Machine-learning estimates, not calculations

## InGaZnO4 [P2/m], F on O's site next to W on In's site, an ordered alloy
estimated HSE06 results
complex binding energy ((F_O–W_In)²⁺ from F_O¹⁺ + W_In¹⁺, positive means attraction): -0.35 eV